Properties predicted by machine learning for materials that may not exist (not first-principles results):

Compound	Space group	Theory	Debye temperature of the mean phonon frequency [K]
SrMo2O4(PO4)2	P2_1/c, #14	ML-r2SCAN	894
BaRaAlCoF10	Cm	ML-r2SCAN	524